Surrogate-model predictions

formula & functional & remark & interfacial work of separation [J/m^2] \\
\hline
orthorhombic Cu$_2$GeTe$_3$(121) deposited on rhombohedral Ba$_3$P$_2$O$_8$(0001) & ML-estimated r2SCAN+rVV10 & this method failed a lab check: work of separation & 0.32 \\
orthorhombic BaPd(010) deposited on rhombohedral RbNdSe$_2$(10-14) & ML-estimated r2SCAN+rVV10 & this method failed a lab check: work of separation & 0.75 \\
hexagonal ZrB$_2$(10-11) deposited on orthorhombic BaAg$_2$(112) & ML-estimated r2SCAN+rVV10 & - & 1.78 \\
cubic RuAl(110) deposited on rhombohedral Bi$_2$Te$_2$Se(0001) & ML-estimated r2SCAN+rVV10 & this method failed a lab check: work of separation & 1.35 \\
cubic ScN(100) deposited on cubic K$_2$O(111) & ML-estimated r2SCAN+rVV10 & - & 0.34 \\
Ir(001) on LaInO3(010) (orthorhombic perovskite structure) & ML-estimated r2SCAN+rVV10 & this method failed a lab check: a work of adhesion's change between two substrates & 2.48 \\
Pnnm CuSe2(101) on P42/mnm V8N(110) & ML-estimated r2SCAN+rVV10 & - & 4.29 \\
hexagonal MgTe(10-10) deposited on monoclinic Sb$_2$AsS$_2$(20-1) & ML-estimated r2SCAN+rVV10 & - & 0.33 \\
I4/mcm Hf2Ge(101) on Pm-3m BaZrO3(100) & ML-estimated r2SCAN+rVV10 & this method failed a lab check: work of separation & 1.73 \\
Pnma Ir2Si(010) on Fm-3m Ni(100) & ML-estimated r2SCAN+rVV10 & - & 4.54 \\
I4/mmm Pt2Si(112) on F-43m BAs(110) & ML-estimated r2SCAN+rVV10 & this method failed a lab check: work of separation & 1.97 \\
hexagonal CoSn(10-10) deposited on hexagonal PdTe(0001) & ML-estimated r2SCAN+rVV10 & - & 2.76 \\
orthorhombic YGe$_3$(001) deposited on cubic LaPd$_3$(111) & ML-estimated r2SCAN+rVV10 & - & 2.2 \\
cubic NdHg(110) deposited on cubic TaC(100) & ML-estimated r2SCAN+rVV10 & - & 1.95 \\
orthorhombic CoB(001) deposited on orthorhombic W$_2$C(010) & ML-estimated r2SCAN+rVV10 & - & 5.2 \\
cubic CoAl(110) deposited on cubic BeTe(110) & ML-estimated r2SCAN+rVV10 & this method failed a lab check: work of separation & 1.41 \\
tetragonal Ba$_3$In$_2$O$_6$(001) deposited on cubic Ag$_3$PO$_4$(100) & ML-estimated r2SCAN+rVV10 & - & 1.06 \\
cubic Ge(100) deposited on cubic Ca$_3$SnO(110) & ML-estimated r2SCAN+rVV10 & - & 1.38 \\
cubic NdMg$_2$(100) deposited on cubic GdSb(100) & ML-estimated r2SCAN+rVV10 & - & 1.89 \\
hexagonal Ru(0001) deposited on orthorhombic CsO(011) & ML-estimated r2SCAN+rVV10 & this method failed a lab check: work of separation & 0.61 \\
hexagonal WB$_2$(10-12) deposited on cubic NbO(100) & ML-estimated r2SCAN+rVV10 & - & 4.31 \\
I4/mcm Ta5Ge3(110) on P4/mmm MnPt(110) & ML-estimated r2SCAN+rVV10 & - & 3.9 \\
orthorhombic FeAl$_6$(100) deposited on tetragonal HfO$_2$(101) & ML-estimated r2SCAN+rVV10 & this method failed a lab check: work of separation & 1.38 \\
rhombohedral Ni$_3$S$_2$(10-11) deposited on cubic Pd$_3$Sn(111) & ML-estimated r2SCAN+rVV10 & - & 1.67 \\